Values estimated by a neural network for real and hypothetical materials (not simulated directly).

We ran ML-HSE06 on Mg$_{\mathrm{Cu}}$ in ordered Cu$_{3}$Ta$_{0.5}$Nb$_{0.5}$Se$_{4}$ (F-43m) (remark: further charges may be stable) and found that its charge-state transition level (+/0) referenced to the VBM is 1.5 eV.
We ran ML-HSE06 on Sr$_{\mathrm{Ag}}$ in Na$_{3}$AgO$_{2}$ (Ibam) (remark: further charges may be stable) and found that its charge-state transition level (+/0) referenced to the VBM is 2.1 eV.
We ran ML-r2SCAN with HSE06 band edges on Ti$_{\mathrm{Al}}$ in AlTaO$_{4}$ (aluminium tantalate) (C2/m) (remark: further charges may be stable) and found that its charge-state transition level (+/0) referenced to the VBM is 4.1 eV.
When Va$_{\mathrm{Se}}$ in K$_{2}$Pb$_{2}$Se$_{3}$ (C2/c) is calculated with ML-r2SCAN with HSE06 band edges (remark: further charges may be stable), the charge-state transition level (+/0) referenced to the VBM is 1.0 eV.
When N$_{\mathrm{Y}}$ in YB$_{3}$O$_{6}$ (yttrium metaborate) (Ibam) is calculated with ML-HSE06 (remark: further charges may be stable), the charge-state transition level (+/0) referenced to the VBM is 1.1 eV.
We ran ML-HSE06 on Va$_{\mathrm{P}}$ in RuP$_{3}$ (P-1) (remark: further charges may be stable) and found that its charge-state transition level (+/0) referenced to the VBM is 0.9 eV.
When Bi$_{\mathrm{Ge}}$ in ordered Ge$_{0.25}$Si$_{0.75}$ (P-4m2) is calculated with ML-HSE06 (remark: further charges may be stable), the charge-state transition level (+/0) referenced to the VBM is 0.9 eV.
When Ti$_{\mathrm{N}}$ in BN (boron nitride) (P6$_{3}$/mmc) is calculated with ML-r2SCAN (remark: further charges may be stable), the charge-state transition level (+/0) referenced to the VBM is 2.5 eV.
When Sc$_{\mathrm{i}}$ in Tl$_{2}$ScPuS$_{4}$ (P2/m) is calculated with ML-r2SCAN+rVV10 with HSE06 band edges (remark: further charges may be stable), the charge-state transition level (+/0) referenced to the VBM is 1.6 eV.
When As on Se's site in Ag3NbSe2S2 (Cmm2) is calculated with ML-HSE06 (remark: further charges may be stable), the charge-state transition level (+/0) referenced to the VBM is 0.0 eV.
When Gd$_{\mathrm{Ba}}$ in BaY$_{4}$Si$_{5}$O$_{17}$ (P2$_{1}$/m) is calculated with ML-r2SCAN with HSE06 band edges (remark: further charges may be stable; 4f levels left out), the charge-state transition level (+/0) referenced to the VBM is 5.7 eV.
When Sr on Os's site in Ca2Si6H6Os5 (P21/m) is calculated with ML-HSE06 (remark: further charges may be stable), the charge-state transition level (+/0) referenced to the VBM is 0.7 eV.
We ran ML-DD-RSH-CAM on Sb$_{\mathrm{Te}}$ in TiGeTe$_{6}$ (C2/m) (remark: further charges may be stable) and found that its charge-state transition level (+/0) referenced to the VBM is 0.1 eV.
When Ca on Cs's site in Cs3TcN3 (C2/m) is calculated with ML-HSE06 (remark: further charges may be stable), the charge-state transition level (+/0) referenced to the VBM is 1.7 eV.
We ran ML-DD-RSH-CAM on H$_{\mathrm{i}}$ in Bi$_{2}$Te$_{2}$S (R-3m) (remark: further charges may be stable) and found that its charge-state transition level (+/0) referenced to the VBM is 0.7 eV.
When La$_{\mathrm{Sr}}$ in Sr$_{2}$GaGeN (P2$_{1}$/m) is calculated with ML-r2SCAN+rVV10 with HSE06 band edges (remark: further charges may be stable), the charge-state transition level (+/0) referenced to the VBM is 0.5 eV.
When W$_{\mathrm{Ta}}$ in Ta$_{2}$Po$_{2}$O$_{9}$ (P2$_{1}$/c) is calculated with ML-HSE06 (remark: further charges may be stable), the charge-state transition level (+/0) referenced to the VBM is 3.2 eV.
When Pb on Bi's site in Bi2Se3 (R-3m) is calculated with ML-DD-RSH-CAM (remark: further charges may be stable), the charge-state transition level (+/0) referenced to the VBM is 0.0 eV.
When Ta$_{\mathrm{O}}$ in monazite-type lanthanum orthovanadate is calculated with ML-r2SCAN with HSE06 band edges (remark: further charges may be stable), the charge-state transition level (+/0) referenced to the VBM is 3.9 eV.
We ran ML-DD-RSH-CAM on N$_{\mathrm{i}}$ in La$_{2}$NpN$_{4}$ (Pbam) (remark: further charges may be stable) and found that its charge-state transition level (+/0) referenced to the VBM is 1.1 eV.
We ran ML-DD-RSH-CAM on O$_{\mathrm{N}}$ in Si$_{3}$N$_{4}$ (trisilicon tetranitride) (P31c) (remark: further charges may be stable) and found that its charge-state transition level (+/0) referenced to the VBM is 4.9 eV.
When Va$_{\mathrm{Se}}$ in MgBeSe$_{2}$ (Cm) is calculated with ML-HSE06 (remark: further charges may be stable), the charge-state transition level (+/0) referenced to the VBM is 2.0 eV.
When Si$_{\mathrm{Al}}$ in ordered Ga$_{0.25}$Al$_{0.75}$Sb (P-43m) is calculated with ML-DD-RSH-CAM (remark: further charges may be stable), the charge-state transition level (+/0) referenced to the VBM is 1.2 eV.
We ran ML-DD-RSH-CAM on Si on Al's site in CdAl2Te4 (I-4) (remark: further charges may be stable) and found that its charge-state transition level (+/0) referenced to the VBM is 2.0 eV.